Estimates, from a fitted model

# ML-estimated highest optical phonon frequency [cm-1]; ML-estimated Debye temperature [K]
FeNGe: 632, 500
Mg11C2N10: 1906, 560
Rb9LaPr2I12Cl6: 198, 120
Ba2LaVO6 (barium lanthanum vanadium oxide): 838, 300
CeAl2Zn2 intermetallic: 314, 350
Pr0.7Sm0.3C5O8: 1995, 310
Ca(PF6)2: 927, 260
Ni38H22 (nickel hydride): 764, 500
KNbGe3O9: 988, 390
Hf0.72Sc0.28O1.9174: 786, 480
Ti5Al4 intermetallic: 415, 510
K2Dy3Fe3TeSe9: 256, 190
Sm3EuN4O12: 1217, 320
AuBiTe (gold bismuth telluride): 143, 140
K3AlO8 (potassium aluminum oxide): 952, 350
Sb8Se3: 188, 200
Ba7Pb3O15 (barium lead oxide): 611, 280
Cs2KIn0.98Sn0.02F6 (space group Fm-3m): 493, 230
TeF6: 734, 180
SrMn2F8 (strontium manganese fluoride) (space group Pbca, no. 61): 642, 320
Ba2ZnSe2O7: 818, 280
Sr4Ca2Si4Tl2O17: 951, 420
Sn3IO5F (space group P21/c, no. 14): 816, 280
SrCeSe3: 211, 220
Cs3VSe4 (cesium vanadium selenide): 366, 120
TlNbO4 (thallium niobium oxide) (space group P21/c, no. 14): 812, 340
La9HgW3Br9O19: 772, 270
LiGaBiSbS5: 411, 240
Ta6Co3Nb6S25 (tantalum cobalt niobium sulfide): 430, 330
NaZnO2 (sodium zinc oxide): 678, 410
ZrS0.9H0.1Se: 520, 240
NaLiInBr5 (sodium lithium indium bromide): 288, 150